Estimates for ideal, clean interfaces

Ni(001) on N-ended Ta2N(11−21) (ε-Fe2N structure) was studied in surrogate r²SCAN+rVV10 (remark: this method has passed no lab check, and failed one on pairs that react), where its ideal work of separation equals 3.5 J/m².